These calculated values have been blurred a little, so none is exact

| compound | symmetry | case | theory | remark | complex binding energy for Fermi energy at the conduction band edge (energy released on pairing) [eV] |
|---|---|---|---|---|---|
| tetragonal SrTiO3 | I4/mcm | Nb on Ti's site next to interstitial H | approximate HSE06 hybrid DFT | sensitive to the host's soft mode; the perfect host can distort, which the reference lacks | -0.53 |